C8H6N6NiZn(110) surface [No. 15], from the bulk band edges; ML-HSE06; electron affinity: 2.3 eV
AgBiS2(0001) surface [No. 166], from the bulk band edges; ML-r2SCAN; electron affinity: 4.0 eV
Au2SbSe3(101) surface [No. 57], from the bulk band edges; ML-r2SCAN+rVV10; electron affinity: 4.5 eV
chlorapatite (Ca5ClO12P3) [No. 176], (10-11) surface, from the bulk band edges; ML-r2SCAN; electron affinity: 0.4 eV
ordered Sr1.5Ca0.5Si(010) surface [No. 72], from the bulk band edges; ML-HSE06; electron affinity: 1.9 eV
Gd2La4O15Sn3(0001) surface [No. 176], from the bulk band edges; ML-HSE06; electron affinity: 0.8 eV
Bi2OS2(101) surface [No. 129], from the bulk band edges; ML-r2SCAN+rVV10; electron affinity: 4.2 eV
AlCa3P3(11-20) surface [No. 176], from the bulk band edges; ML-HSE06; electron affinity: 2.0 eV
CaIr2As2 [P3221], (0001) surface, from the bulk band edges; ML-r2SCAN; electron affinity: 3.9 eV
Ba2Cr3La2MoO12(100) surface [No. 12], from the bulk band edges; ML-r2SCAN+U; electron affinity: 2.5 eV
Cd2Mg7O9(023) surface [No. 2], from the bulk band edges; ML-HSE06; electron affinity: 1.7 eV
Cu3SiO4 [P4/n], (001) surface, from the bulk band edges; ML-r2SCAN; electron affinity: 4.6 eV
C2O6PuRb(100) surface [No. 15], from the bulk band edges; ML-HSE06; electron affinity: 1.7 eV
BiCrO4F [C2/m], (111) surface, from the bulk band edges; ML-r2SCAN+U; electron affinity: 4.9 eV
MgSc2Se4 [I-42d], (110) surface, from the bulk band edges; ML-HSE06; electron affinity: 4.1 eV
CaTe12Zn3Zr4(301) surface [No. 204], from the bulk band edges; ML-HSE06; electron affinity: 4.6 eV
SrAg2Te2 [Pnma], (100) surface, from the bulk band edges; ML-HSE06; electron affinity: 3.1 eV
Sr2Nb6O15(TeO3)2 [C2/m], (111) surface, from the bulk band edges; ML-HSE06; electron affinity: 4.4 eV
Ga2O12Se3(10-14) surface [No. 167], from the bulk band edges; ML-HSE06; electron affinity: 5.3 eV
Ca2O8SrV2(01-12) surface [No. 148], from the bulk band edges; ML-r2SCAN; electron affinity: 2.9 eV
KTmZrSe4 [P21/c], (110) surface, from the bulk band edges; ML-r2SCAN+rVV10 (remark: 4f levels left out); electron affinity: 3.9 eV
S3SrTe(001) surface [No. 62], from the bulk band edges; ML-HSE06; electron affinity: 3.0 eV
CdZn3Se4 [C2/m], (001) surface, from the bulk band edges; ML-HSE06; electron affinity: 3.9 eV
Tl2TiO3 [Pnma], (101) surface, from the bulk band edges; ML-r2SCAN+U; electron affinity: 2.6 eV